Calculated results with some random noise added

Within approximate hybrid DFT (HSE06), the S_O–Sc_Hf center in monoclinic HfO2 (remark: a level of S_O–Sc_Hf may be missing) is found to have a complex binding energy (positive = bound) for (S_O–Sc_Hf)^••• from S_O^•••• + Sc_Hf′ of 1.56 eV. The Ga_Al–Hf_Al center in corundum (Al2O3) was studied in approximate hybrid DFT (HSE06), where its complex binding energy (positive = bound) for p-type limit, EF = Ev equals -0.4 eV.